Estimates from a network trained on simulations for real and hypothetical materials (not simulated directly):

Compound & Space group & Method & Stiffness matrix element C$_{44}$ [GPa] \\
\hline
K$_4$CdXeI$_6$Br$_2$ & P4/mnc & ML-r²SCAN+rVV10 & 8.0 \\
La$_2$YScSb$_4$ & P2/m & ML-r²SCAN+rVV10 & 50.7 \\
CdMnSnS$_4$ & Imma & ML-DFT-r2SCAN & 39.1 \\
CaRhZn2Ga & Imm2 & ML-DFT-r2SCAN & 30.1 \\
CaAg$_3$Zn$_2$ & P6/mmm & ML-DFT-r2SCAN & 30.0 \\
Lu$_2$CoGa$_8$ & P4/mmm & ML-DFT-r2SCAN & 49.2 \\
Hf(CN$_2$)$_2$ & Pbcn & ML-DFT-r2SCAN & 17.6 \\
Sr$_2$Pd$_6$B & Fm-3m & ML-DFT-r2SCAN & 39.1 \\
Cu$_2$HgSiTe$_2$S$_2$ & C2 & ML-DFT-r2SCAN & 34.1 \\
Sr$_3$ThSiTc$_4$Ge$_3$ & P4/nmm & ML-DFT-r2SCAN & 21.9 \\
TiMn$_2$Al$_6$Mo$_3$ & P-3m1 & ML-DFT-r2SCAN & 79.2 \\
Y5PdS4 & I4/m & ML-r²SCAN+rVV10 & 30.8 \\
Al$_7$VO$_6$F$_6$ & I4$_1$/amd & ML-r²SCAN+U & 62.1 \\
Ni$_3$RhGa$_4$ & R3 & ML-DFT-r2SCAN & 59.4 \\
LaMo3 & Pm-3m & ML-DFT-r2SCAN & 37.2 \\
AcN & I4/mmm & ML-DFT-r2SCAN & 37.5 \\
Sn6H9LuO9 & P21 & ML-r²SCAN+rVV10 & 15.3 \\
CaZrPb & P-62m & ML-DFT-r2SCAN & 40.9 \\
Y$_4$CsSe$_3$ & P2/m & ML-DFT-r2SCAN & 28.7 \\
GePS & Pnna & ML-r²SCAN+rVV10 & 10.5 \\
Zr2Zn2YGe & P-6m2 & ML-DFT-r2SCAN & 73.9 \\
CaAlZn$_4$BiAu$_4$ & Pm-3m & ML-DFT-r2SCAN & 17.5 \\
Cs$_3$K$_{21}$In$_4$As$_{12}$ & P3m1 & ML-r²SCAN+rVV10 & 9.4 \\
Sc$_2$Pd$_9$Sb & P4/mmm & ML-DFT-r2SCAN & 81.5 \\
Sr3Cu5Si3Pt10 & R-3 & ML-DFT-r2SCAN & 45.5 \\
C$_{16}$H$_{11}$Br$_4$CsO$_6$ & P-1 & ML-r²SCAN+rVV10 & 6.6 \\
YNi$_4$Sn$_{12}$ & Im-3 & ML-DFT-r2SCAN & 19.8 \\
Y2CuCo2 & Immm & ML-DFT-r2SCAN & 23.4 \\
VZrPdAg & P4mm & ML-DFT-r2SCAN & 66.9 \\
KLa4TeH2S2Cl11 & Pmc21 & ML-r²SCAN+rVV10 & 11.7 \\
BaNiIrGa & R3m & ML-DFT-r2SCAN & 7.7 \\
K$_4$Cu$_2$Bi$_3$F$_{17}$ & Imma & ML-DFT-r2SCAN & 18.1 \\